# Neural-network predictions for possibly hypothetical materials

ML-r2SCAN run on LiBO2 (space group #92), 300 K finished: median free path (heat carriers) = 74 nm
ML-r²SCAN+rVV10 run on Bi3GaSe5O (space group #18), 300 K finished: median free path (heat carriers) = 12.0 nm
ML-r²SCAN+rVV10 run on Al2BeTeSe3 (space group #1), 300 K finished: median free path (heat carriers) = 121 nm
ML-r²SCAN+rVV10 run on Te2Se2O3 (space group P-1), at 300 K finished: median free path (heat carriers) = 15.9 nm